Surrogate-model predictions for materials that may not exist (not first-principles results)

[ML-r2SCAN] tetragonal SrAuAs (P-4m2, No. 115): compression modulus = 61 GPa